Estimates from a network trained on simulations for real and hypothetical materials (not simulated directly):

We ran ML-DFT-r2SCAN on tetragonal Sr₄RaFe₂O₆S₂ (P4̄m2) and found that its bulk modulus is 80 GPa.
When rhombohedral K₅Bi₄InSe₂S₈ (R3̄m) is calculated with ML-r2SCAN+rVV10, the bulk modulus is 43.9 GPa.